BGe8Na14O31Zn7 [Pc]
functional: ML-r2SCAN meta-GGA
r2SCAN high-frequency relative permittivity: 2.99

LuO2Tl [R-3m]
functional: ML-r²SCANh
high-frequency relative permittivity: 5.79

BeCdTe2 [Pna21]
functional: ML-r2SCAN meta-GGA
r2SCAN high-frequency relative permittivity: 7.25

Cs3GdO8P2 [P21]
functional: ML-r²SCANh
high-frequency relative permittivity: 2.66